A fitted model's guesses for possibly hypothetical materials (not simulated directly).

an ML model of a dielectric-dependent hybrid + spin-orbit coupling gives KNb0.5Sb0.5O3/K0.5Na0.5NbO3 on Ba0.5Pb0.5HfO3(001) (remark: this method failed a lab check) a valence-band offset (KNb0.5Sb0.5O3 minus K0.5Na0.5NbO3) of -0.36 eV.
ML-r²SCAN, averaged at 300 K, over all directions predicts that Hf3Zn2Fe4O12 (space group Fd-3m) has an average hole effective mass of 20.7 m₀.